A fitted model's guesses for materials that may not exist (not first-principles results):

Ba12BeInP4N2Cl9 (space group P1) | ML-hybrid DFT (HSE06) | predicted E_gap 1.75 eV